# Output of a DFT surrogate for materials that may not exist

We ran ML-r²SCAN+rVV10 on TaAu3Bi [C2/m] and found that its plasma frequency is 3.55 eV.
When CdAlAsS [Pmn21] is calculated with ML-HSEsol, the static dielectric constant is 9.5.
We ran ML-r²SCAN+U on Ca7Bi3PtO3 [Cmm2] and found that its mean linear thermal expansion at 300 K is 14.7 ppm/K.
We ran ML-DFT (r2SCAN) on YGaMnO5 [C2/c] and found that its electron effective mass is 1.94 m_e.
When amorphous Sr-Zr-O (cation ratio Sr:Zr = 54:46) is calculated with ML-r²SCAN+rVV10 (remark: a learned potential made the glass), the formation energy is -3.44 eV/atom.
When Mg2Ti3O8 [C2/m] is calculated with ML-DFT (r2SCAN), the electron effective mass is 1.82 m_e.
We ran an ML model of a dielectric-dependent hybrid with spin–orbit coupling on CaSnO3/PbZr0.25Ti0.75O3 on LaScO3(001) (remark: this method failed a lab check) and found that its hole barrier from the first layer into the second is -1.70 eV.
We ran ML-r²SCAN+rVV10 on the (100) surface of Ca3In2As4 [C2/c] and found that its surface energy is 0.71 J/m2.
We ran ML-DFT (r2SCAN) on CeAl4Se8 [P63/mmc] and found that its predicted band gap is 0.47 eV.
We ran ML-DFT (r2SCAN) on Y4Al6O15 [C2/c] (remark: without LO-TO splitting) and found that its highest zone-center phonon is 918 cm-1.
When Zr12Ti2Al4Cr3Ga6 [P6/mmm] is calculated with ML-DFT (r2SCAN), the plasma frequency is 1.71 eV.
We ran ML-r²SCAN+rVV10 on an AuIn2 (111) contact to single-layer SnSe and found that its unrelaxed work of separation is 0.64 J/m².